Properties predicted by machine learning for real and hypothetical materials

Formula  Symmetry  Case  Functional  Remark  Result
MnSn2F8  C2/m, no. 12  (001) surface plane, from the bulk band edges  ML-HSE  -  ionization energy 7.28 eV
NpCs4O5  I4, no. 79  V_O, in the growth that favours it most  ML-r2SCAN with HSE06 band edges  further charges may be stable  defect formation energy E^f for a mid-gap Fermi level 0.49 eV